Crystal, Space group, Case, Functional, Remark, Result
Sr3CaZr4O12, "C2, monoclinic", -, ML-G0W0 with spin-orbit coupling, -, estimated band gap E_g 5.84 eV
CsInO2, "C2/c, monoclinic", -, ML-HSE06, -, estimated band gap E_g 3.45 eV
Cs2GeAs2, "I4_132, cubic", -, ML-r2SCAN+rVV10, -, effective mass (holes) 1.28 mₑ
amorphous Ge38Te38Se24, -, -, ML-r2SCAN with HSE06's shift, a learned potential made the glass; this method failed a lab check, estimated E_Tauc 0.66 eV
ThHfN2Se, "P2_1/m, monoclinic", -, ML-r2SCAN and HSE06, -, ε_s 21.3
Ti4VB2Te2, P3m1, -, ML-PBEsol, -, bulk modulus K 139 GPa
"Sr0.5Ca0.5TiO3/AgNbO3 heterostructure, coherently strained to (001)-oriented LaIn0.5Lu0.5O3", -, -, an ML model of a dielectric-dependent hybrid + spin-orbit coupling, this method failed a lab check, CBM of AgNbO3 relative to Sr0.5Ca0.5TiO3 -0.64 eV
La5Sr3, "Pmm2, orthorhombic", -, ML-r²SCAN, -, plasma frequency ω_p 1.65 eV
amorphous 40.8Al2O3–53.5TiO2–5.6WO3 (mol%), -, -, ML-r2SCAN with HSE06's shift, a learned potential made the glass; this method failed a lab check, estimated E_Tauc 4.19 eV
Al(100)/RbIO3(11-20), -, -, ML-r2SCAN+rVV10, this method failed a lab check, work of separation per unit area 2.44 J/m^2
Mg3HgSe4, Pmn21, (010) surface, ML-r²SCAN, -, ionization energy 6.40 eV
Y3Cu2In, "P-3m1, trigonal", (0001) face, ML-RPBE, -, RPBE adsorption energy of H -0.58 eV
MgAl2SnAs4, Pmn21, (010) surface, ML-r2SCAN+rVV10, -, surface energy 0.70 J/m^2
amorphous Ta67Hf33 oxide, -, -, ML-r²SCAN, a learned potential made the glass, zero-frequency dielectric constant 18.3
BaPtCu3, "I4mm, tetragonal", (100) face, ML-RPBE, -, RPBE-calculated adsorption energy E_ads for CO -1.35 eV
MnInGaTe4, "I-4, tetragonal", -, ML-r2SCAN+rVV10 and PBEsol+U, -, ε_s 12.1
Ni5AlPb2, "I4/mmm, tetragonal", -, ML-r²SCAN, -, estimated band gap E_g 0.00 eV
LuO(NO3), "I-4, tetragonal", -, ML-r2SCAN+U and HSE06, -, electronic part of the relative permittivity (ε_el) 2.40
amorphous 61MgO–31SiO2–8TiO2 (mol%), -, -, an ML model of a learned potential, -, density (d) 2.86 g cm⁻³
amorphous Si0.76Ti0.14La0.1O1.418N0.355, -, -, ML-r²SCAN, a learned potential made the glass, estimated band gap (tail states included) 2.31 eV
amorphous 35.9La2O3–59.2WO3–4.9Al2O3 (mol%), -, -, ML-r²SCAN, a learned potential made the glass, zero-frequency dielectric constant 16.1
Ba3SrTe4Se8, "Pm, monoclinic", H interstitial (H_i), ML-HSE06, further charges may be stable, (1+/0) donor level above the valence band 1.00 eV
Au8WTcSb6F48, "P-1, triclinic", -, ML-r2SCAN+rVV10, -, bulk modulus K 22.1 GPa
La2TbMn2Sb4, "C2/m, monoclinic", -, ML-LDA, -, formation enthalpy -0.72 eV/atom
amorphous Ge40As13Sb8Se39, -, -, ML-r2SCAN+rVV10, a learned potential made the glass, elastic modulus 32.1 GPa
La(111) in contact with corundum-type Al2O3(0001), -, -, ML-r2SCAN+rVV10, this method failed a lab check, interface separation energy 1.72 J/m^2
Pd(001) in contact with quartz-type GeO2(0001), -, -, ML-r2SCAN+rVV10 with HSE06 band edges, -, Schottky barrier height for electrons 0.57 eV
Ti2ON2, "P1, triclinic", Bi-for-Ti substitution (BiTi), "an ML model of the study of a defect (r2SCAN, against HSE06's band edges)", further charges may be stable, "E_form (mid-gap Fermi level, growth conditions favoring the defect) 3.94 eV"
Zr, "I4_1/amd, tetragonal", isolated Co solute atom, ML-r²SCAN, -, heat of solution with respect to the pure elemental solute 0.75 eV
PtSn4/InAlP2(001) Schottky junction, -, -, ML-r2SCAN with HSE06 band edges, this method failed a lab check, Schottky barrier height for electrons 1.18 eV
Gd7YAu8, "P3m1, trigonal", -, ML-r²SCAN, -, formation enthalpy -0.84 eV/atom
Li2SiS3, Cc, (11-1) surface, ML-r2SCAN+rVV10, -, surface energy 0.52 J/m^2